Estimated by a model fitted to DFT

Within ML-estimated r2SCAN+rVV10, Mn2Au(110) (I4/mmm) on Ir(111) (Fm-3m) is found to have a W_sep of 4.4 J m-2.
Within ML-estimated r2SCAN+rVV10, Hf2S(10-10) (P6_3/mmc) on LaH2(111) (Fm-3m) is found to have a W_sep of 1.4 J m-2.